Compound & Space group & Theory & Rms Fermi velocity [×10⁵ m/s] \\
\hline
cubic BaGa2Sr & #225 & ML-r2SCAN & 6.1 \\
Ca2ZnTi7 & P-4m2 & ML-r2SCAN & 1.9 \\
tetragonal Re4Sc5Y & #123 & ML-r2SCAN & 3.9 \\
tetragonal NiPt3Sc4 & #123 & ML-r2SCAN & 6.9 \\
orthorhombic Bi2O8SrTa & #65 & ML-r2SCAN & 4.2 \\
orthorhombic Al2CoHo & #63 & ML-r2SCAN & 3.7 \\
orthorhombic Al2Cu3La & #63 & ML-r2SCAN & 4.0 \\
orthorhombic GaHfPt & #62 & ML-r2SCAN & 4.9 \\
La2PdCu4Au3 & P-4m2 & ML-r2SCAN & 5.2 \\
hexagonal C2STi3 & #194 & ML-r2SCAN & 3.9 \\
orthorhombic AgNb5 & #65 & ML-r2SCAN & 4.3 \\
cubic CdLa & #221 & ML-r2SCAN & 4.5 \\